Estimated by a model fitted to DFT

Substitutional C on the O site as a nearest neighbour of a single K interstitial in polar orthorhombic HfO2 was studied in estimated HSE06, where its binding energy (positive if they attract) (C_O(+2) + K_i(+1) → C_O–K_i(+3)) equals 0.1 eV.
Within ML-HSE06, Li on the Zr sublattice as a nearest neighbour of Hf substituting for Zr in monoclinic ZrO2 is found to have a binding energy (positive if they attract) (Hf_Zr(0) + Li_Zr(-1) → Hf_Zr–Li_Zr(-1)) of 0.04 eV.
Interstitial H next to interstitial Na in wurtzite AlN was studied in ML-HSE06, where its binding energy (positive if they attract) (H_i(+1) + Na_i(+1) → H_i–Na_i(+2)) equals -0.3 eV.
Within surrogate HSE06, Mg on the Ga sublattice immediately neighbouring Mn occupying one Ga site in zinc-blende GaP is found to have a binding energy for E_F pinned at the valence band's top of 0.21 eV.
The nearest-neighbour pair of substitutional C on the Si site and Lu at a site normally held by Si in alpha-quartz SiO2 (P3221) was studied in ML-HSE06, where its binding energy for all-neutral constituents equals 1.45 eV.
A complex of Ge in place of one Si atom and a Zr_Si substitution in β-Si3N4 was studied in ML-predicted HSE06, where its binding energy of the -2 complex equals 0.65 eV.
P substituting for O paired with a N atom at an interstitial site in β-Ga2O3 (C2/m) was studied in ML-predicted HSE06, where its binding energy (positive if they attract) (Fermi level at mid-gap) equals 1.58 eV.
The nearest-neighbour pair of substitutional Al on the Zn site and S substituting for O in InGaZnO4 (P2/m) (an ordered alloy) was studied in surrogate HSE06, where its stabilization energy of the pair in Al_Zn(+1) + S_O(+4) → Al_Zn–S_O(+5) equals -1.69 eV.
C on O's site next to Si on La's site in A-type La2O3 was studied in ML-HSE06, where its binding energy of the pair in charge state 0 equals 1.34 eV.
A vacancy of Sb next to interstitial F in zinc-blende GaSb was studied in ML-predicted HSE06, where its complex binding energy with E_F at the conduction band's bottom equals 0.88 eV.
Within ML-HSE06, Se at a site normally held by Si adjacent to interstitial K in zinc-blende SiGe (an ordered alloy) is found to have a binding energy of the neutral pair of 0.46 eV.
Within estimated HSE06, F on Se's site next to Zn on W's site in bulk 2H-WSe2 is found to have a fixed-charge binding energy (q = -3) of 1.86 eV.